Estimates, from a fitted model

ML-estimated Debye temperature [K]
NbAsPt: 264
Al₄Ca₂FeNi: 392
SmCr₀.₇C₀.₃Ge₃: 313
In₂Ru: 315
HoPt₂Ge₂: 195
EuFe₂N₂: 387
TiBiRu₂: 297
C2/m Bi₂Rh₁.₇₅Ir₁.₇₅S₂: 189
ZrTaTi: 183
GdTa₄Ge₈: 354
GePdTe₅: 166
LaAl₃Pt: 337
P6₃mc BaYbSi₂In₂O₂N₅: 439
AlCrCu2: 358
Ti(WO₄)₂: 336
F4̄3m CoNTi: 666
Li₃As₇: 269
Ca₂Ba₃Cl₁₀: 226
CdZnSi₂P₄: 407
BaGeP: 262
Zn₀.₂₁₅Mn₁.₉₃₅Ir₅B₂: 303
Ge₀.₉₅Sn₀.₀₅Se: 217
TiNbSi₃: 607
P-6m2 EuAlP: 304